junction between Al$_{0.75}$Ga$_{0.25}$As$_{0.1875}$Sb$_{0.8125}$ and GaSb$_{0.375}$As$_{0.625}$, coherently strained to (001)-oriented InP / ML-HSE06+SOC (remark: this method failed a lab check) / valence band offset ΔE$_{v}$ (positive if lower in GaAs$_{0.625}$Sb$_{0.375}$) 0.01 eV
a-HfSiO$_{4}$/CuPt interface / ML-DFT-r2SCAN (remark: a learned potential made the glass; this method failed a lab check) / gate electrode EWF 4.99 eV
R-3m barium hexafluorotitanate (11-20) covered by P-3m1 tantalum hemicarbide (0001) / ML-r2SCAN+rVV10 with HSE06 band edges (remark: this method failed a lab check) / Schottky barrier Φ$_{n}$ 0.54 eV
MgIn2S4 [Fd-3m], V on Mg's site / ML-r2SCAN with HSE06 band edges (remark: further charges may be stable) / (+1/0) thermodynamic transition level above the valence band edge 2.01 eV